Machine-learning estimates, not calculations

formula; symmetry; system; method; remark; charge-state transition level (+2/+1) referenced to the VBM [eV]
monoclinic hafnia; P21/c; complex of substitutional F on the O site and a Fe interstitial; surrogate hybrid DFT (HSE06); shallow levels aren't counted; 3.28